Surrogate-model predictions

ML-estimated hybrid DFT (HSE06) predicts that N on O's site next to a vacancy of Si in alpha-quartz SiO2 (P3221) (remark: shallow levels aren't counted) has an E<sub>CBM</sub> - E(5-/3-) of 0.63 eV.